# Properties predicted by machine learning for known or invented materials

We ran ML-DFT-r2SCAN on tetragonal Co2Cu4InCa3 (P-4m2, tetragonal) and found that its C44 is 29.5 GPa.